Estimated by a model fitted to DFT

{"formula": "RuB2(001)/CaMg2Sb2(10-11) interface", "xc": "ML-predicted r2SCAN+rVV10", "remark": "this method failed a lab check: work of separation", "work per unit area to separate the interface into two free surfaces [J m-2]": 2}
{"formula": "Ir(111)/Th(111) interface", "xc": "ML-predicted r2SCAN+rVV10", "work per unit area to separate the interface into two free surfaces [J m-2]": 4.97}
{"formula": "FePt(001)/Sr2TiO4(001) interface", "xc": "ML-predicted r2SCAN+rVV10", "remark": "this method failed a lab check: work of separation", "work per unit area to separate the interface into two free surfaces [J m-2]": 0.72}
{"formula": "Bi4Se3(0001)/Mg(0001) interface", "xc": "ML-predicted r2SCAN+rVV10", "work per unit area to separate the interface into two free surfaces [J m-2]": 0.59}
{"formula": "PdHg(101)/NiO(100) interface", "xc": "ML-predicted r2SCAN+rVV10", "remark": "this method failed a lab check: work of separation", "work per unit area to separate the interface into two free surfaces [J m-2]": 1.08}
{"formula": "SiC2N4(111)/K2Se(111) interface", "xc": "ML-predicted r2SCAN+rVV10", "work per unit area to separate the interface into two free surfaces [J m-2]": 0.99}
{"formula": "CrO2(110)/NaO(10-10) interface", "xc": "ML-predicted r2SCAN+rVV10", "remark": "this method failed a lab check: work of separation", "work per unit area to separate the interface into two free surfaces [J m-2]": 1.95}
{"formula": "Gd2BiO2(101)/TiB2(10-12) interface", "xc": "ML-predicted r2SCAN+rVV10", "work per unit area to separate the interface into two free surfaces [J m-2]": 2.44}
{"formula": "Ir3Si(101)/Ti2AlC(0001) interface", "xc": "ML-predicted r2SCAN+rVV10", "work per unit area to separate the interface into two free surfaces [J m-2]": 6.28}
{"formula": "P4/mmm Ba2Nb5O9(001) on R-3c Cr2O3(0001)", "xc": "ML-predicted r2SCAN+rVV10", "remark": "this method failed a lab check: work of separation", "work per unit area to separate the interface into two free surfaces [J m-2]": 2.34}
{"formula": "PdTe(10-10)/RbGeI3(110) interface", "xc": "ML-predicted r2SCAN+rVV10", "remark": "this method failed a lab check: work of separation", "work per unit area to separate the interface into two free surfaces [J m-2]": 0.25}
{"formula": "Rh2P(100)/ZrMo2O8(001) interface", "xc": "ML-predicted r2SCAN+rVV10", "remark": "this method failed a lab check: work of separation", "work per unit area to separate the interface into two free surfaces [J m-2]": 1.47}
{"formula": "MgGeN2(010)/Sr2B2O5(001) interface", "xc": "ML-predicted r2SCAN+rVV10", "work per unit area to separate the interface into two free surfaces [J m-2]": 1.05}
{"formula": "V3S(100)/LaOBr(001) interface", "xc": "ML-predicted r2SCAN+rVV10", "remark": "this method failed a lab check: work of separation", "work per unit area to separate the interface into two free surfaces [J m-2]": 0.78}
{"formula": "Pm-3m RuAl(110) on P63/mmc PtSb(10-11)", "xc": "ML-predicted r2SCAN+rVV10", "work per unit area to separate the interface into two free surfaces [J m-2]": 2.77}
{"formula": "P4/mbm V3B2(110) on P63/mmc Be(10-11)", "xc": "ML-predicted r2SCAN+rVV10", "work per unit area to separate the interface into two free surfaces [J m-2]": 4.42}
{"formula": "Pm-3m LaPd3(111) on P63mc MoN(11-20)", "xc": "ML-predicted r2SCAN+rVV10", "work per unit area to separate the interface into two free surfaces [J m-2]": 3.14}
{"formula": "SrNbO3(100)/InSb(110) interface", "xc": "ML-predicted r2SCAN+rVV10", "remark": "this method failed a lab check: work of separation", "work per unit area to separate the interface into two free surfaces [J m-2]": 1.21}
{"formula": "MgF2(110) with an Au(111) overlayer", "xc": "ML-predicted r2SCAN+rVV10", "remark": "this method failed a lab check: a work of adhesion's change between two substrates", "reversible work per unit area to separate the interface into two free surfaces [J m-2]": 0.45}
{"formula": "Pt(001) on Si-ended Mo3Si(110) (A15 structure)", "xc": "ML-predicted r2SCAN+rVV10", "remark": "this method has passed no lab check, and failed one on pairs that react", "reversible work per unit area to separate the interface into two free surfaces [J m-2]": 4.73}
{"formula": "P42/mnm RuO2(100) on Pm-3m Sc3InN(110)", "xc": "ML-predicted r2SCAN+rVV10", "work per unit area to separate the interface into two free surfaces [J m-2]": 4.52}
{"formula": "Ta2N(11-2-1)/ZrS(001) interface", "xc": "ML-predicted r2SCAN+rVV10", "work per unit area to separate the interface into two free surfaces [J m-2]": 1.82}
{"formula": "I-42m Cu2ZnGeSe4(101) on P41212 SiO2(100)", "xc": "ML-predicted r2SCAN+rVV10", "work per unit area to separate the interface into two free surfaces [J m-2]": 1.61}
{"formula": "Ti2O(0001)/rhombohedral MoS2(0001) interface", "xc": "ML-predicted r2SCAN+rVV10", "remark": "this method failed a lab check: work of separation", "work per unit area to separate the interface into two free surfaces [J m-2]": 2.15}
{"formula": "ErSb(100)/A15 W(110) interface", "xc": "ML-predicted r2SCAN+rVV10", "work per unit area to separate the interface into two free surfaces [J m-2]": 2.66}
{"formula": "PtSi(101)/Rb2Se(110) interface", "xc": "ML-predicted r2SCAN+rVV10", "remark": "this method failed a lab check: work of separation", "work per unit area to separate the interface into two free surfaces [J m-2]": 0.95}
{"formula": "TaSe3(10-1)/CaIn2P2(0001) interface", "xc": "ML-predicted r2SCAN+rVV10", "remark": "this method failed a lab check: work of separation", "work per unit area to separate the interface into two free surfaces [J m-2]": 0.78}
{"formula": "Fd-3m MgCu2(100) on Fm-3m YSb(100)", "xc": "ML-predicted r2SCAN+rVV10", "work per unit area to separate the interface into two free surfaces [J m-2]": 1.53}
{"formula": "Pt(111)/Sr2SnS4(010) interface", "xc": "ML-predicted r2SCAN+rVV10", "remark": "this method failed a lab check: work of separation", "work per unit area to separate the interface into two free surfaces [J m-2]": 1.12}
{"formula": "TaNi3(001)/Pd4S(001) interface", "xc": "ML-predicted r2SCAN+rVV10", "work per unit area to separate the interface into two free surfaces [J m-2]": 4.02}
{"formula": "cubic La(111)/Cr3C2(001) interface", "xc": "ML-predicted r2SCAN+rVV10", "work per unit area to separate the interface into two free surfaces [J m-2]": 3.06}
{"formula": "PtSi(011)/MoP(10-11) interface", "xc": "ML-predicted r2SCAN+rVV10", "work per unit area to separate the interface into two free surfaces [J m-2]": 2.78}